ML estimates for possibly hypothetical materials (not calculations)

[ML-r2SCAN + SOC] LaEr(AsO4)2 (I-4m2) (remark: 4f levels left out): bandgap (r2SCAN, SOC included) = 4.73 eV
[ML-r2SCAN + SOC] Ca8SiN4 (F-43m): bandgap (r2SCAN, SOC included) = 0.61 eV
[ML-r2SCAN + SOC] Cs2RbAg(TeO3)2 (P-3m1): bandgap (r2SCAN, SOC included) = 3.23 eV
[ML-r2SCAN + SOC] AgAcMgBr6 (P-31c): bandgap (r2SCAN, SOC included) = 3.63 eV
[ML-r2SCAN + SOC] CaErInB2O7 (Cmm2) (remark: 4f levels left out): bandgap (r2SCAN, SOC included) = 4.24 eV
[ML-r2SCAN + SOC] C10H10BiBr5O2 (P-1): bandgap (r2SCAN, SOC included) = 2.30 eV
[ML-r2SCAN + SOC] NdGeCl5 (C2/c) (remark: 4f levels left out): bandgap (r2SCAN, SOC included) = 3.71 eV
[ML-r2SCAN + SOC] Sn2AgH5 (I4mm): bandgap (r2SCAN, SOC included) = 0.77 eV
[ML-r2SCAN + SOC] LiZnNpO5 (C2/c): bandgap (r2SCAN, SOC included) = 0.71 eV
[ML-r2SCAN + SOC] Pb6As10O21 (P-1): bandgap (r2SCAN, SOC included) = 3.02 eV
[ML-r2SCAN + SOC] NaTlBeCl4 (P2_1/m): bandgap (r2SCAN, SOC included) = 4.69 eV
[ML-r2SCAN + SOC] Rb2CuSi19As5 (Cmcm): bandgap (r2SCAN, SOC included) = 0.66 eV